Estimates, from a fitted model

Columns: ML-estimated compression modulus [GPa]; ML-estimated highest phonon frequency [cm⁻¹]
Mn2PdS8 is 35 491
Cd3RhBr is 59 217
Sm5Mo3S13 is 90 398
Ba2Ti9FePtO21 is 150 867
KAgO3 is 35 747
Sn0.99Si0.04Te is 37 67.0
FeAgSb is 80 207
Pm-3m Ca3PBr3 is 35 246